Learned estimates of DFT results (not first-principles results)

At the ML-r2SCAN+D3 level, amorphous Ge30Se15S55 (remark: a learned potential made the glass) shows a formation energy E_f of -0.23 eV atom⁻¹.

According to ML-r2SCAN meta-GGA, EuBi2O4Br (P4/mmm) (at 300 K) has a k_L (no isotope scattering) of 7.4 W/m·K.

According to ML-r2SCAN meta-GGA, the (120) surface of Cu(C2H4)(SO4) (Pccn) has a specific surface energy of 0.15 J/m^2.

At the ML-r2SCAN, quasi-harmonic to first order level, Ga3Fe6B2Rh (C2/m) shows a r²SCAN orientation-averaged coefficient of linear thermal expansion at room temperature of 12.1 ppm/K.